Surrogate-model predictions

| Compound | Space group | Case | Theory | Remark | Result |
|---|---|---|---|---|---|
| 2H-WS2 | P63/mmc | Na on W's site next to interstitial H | ML-estimated HSE06 | shallow levels aren't counted | transition level ε(−1/−2) measured from the VBM 0.57 eV |
| 4H-SiC | P63mc | Te on C's site next to interstitial C | estimated HSE06 | shallow levels aren't counted | transition level ε(+4/+3) measured from the VBM 0.02 eV |